Machine-learning estimates, not calculations

{"formula": "2H-molybdenum(IV) sulfide", "case": "lanthanum–vacancy complex (LaMo–VMo)", "xc": "ML-HSE06", "remark": "shallow levels aren't counted", "transition level ε(0/−1) measured down from the CBM [eV]": 0.88}
{"formula": "hexagonal gallium mononitride", "case": "arsenic–tungsten complex (AsN–WGa)", "xc": "estimated HSE06", "remark": "shallow levels aren't counted", "transition level ε(+3/+2) measured down from the CBM [eV]": 2.05}
{"formula": "4H-SiC", "sg": "P63mc", "case": "Ti on Si's site next to vanadium (V, which isn't a vacancy) on Si's site", "xc": "estimated HSE06", "remark": "shallow levels aren't counted", "transition level ε(+1/0) measured down from the CBM [eV]": 2.08}
{"formula": "hafnium dioxide", "sg": "Pca2_1", "case": "molybdenum–strontium complex (MoHf–SrHf)", "xc": "ML-HSE06", "remark": "shallow levels aren't counted", "transition level ε(−4/−5) measured down from the CBM [eV]": 0.53}
{"formula": "ZB gallium monoarsenide", "case": "copper–nitrogen complex (Cu_i–N_i)", "xc": "ML-estimated HSE06", "remark": "shallow levels aren't counted", "transition level ε(+1/0) measured down from the CBM [eV]": 1.14}